Machine-learning estimates, not calculations

beta-Ga2O3, Be_Ga–Cd_Ga center by ML-HSE06 (remark: shallow levels aren't counted) => transition level above valence band (-1/-2) 1.74 eV
sapphire (Al2O3), v_O–Cu_i center by ML-predicted HSE06 (remark: shallow levels aren't counted) => transition level above valence band (+2/+1) 3.01 eV
monoclinic HfO2 (No. 14), Te_O–Fe_i center by estimated HSE06 (remark: shallow levels aren't counted) => transition level above valence band (+8/+7) 0.26 eV
alpha-quartz SiO2 (P3221), interstitial H next to interstitial Li by surrogate HSE06 (remark: shallow levels aren't counted) => transition level above valence band (+2/0) 3.59 eV
B1 MgO, F_O–v_O center by ML-estimated HSE06 (remark: shallow levels aren't counted) => transition level above valence band (+1/0) 6.43 eV
zinc blende GaAs (No. 216), Na_Ga–F_i center by ML-estimated HSE06 (remark: shallow levels aren't counted) => transition level above valence band (-2/-3) 0.91 eV
4H-SiC (P63mc), Cl on Si's site next to interstitial K by ML-estimated HSE06 (remark: shallow levels aren't counted) => transition level above valence band (+2/+1) 1.51 eV
diamond cubic Si (Fd-3m), vacancy of Si next to interstitial Cr by ML-predicted HSE06 (remark: shallow levels aren't counted) => transition level above valence band (0/-1) 0.75 eV
ordered Hf0.5Zr0.5O2 (No. 7), Be_Hf–Ta_Hf center, an ordered alloy by estimated HSE06 (remark: shallow levels aren't counted) => transition level above valence band (-1/-2) 5.05 eV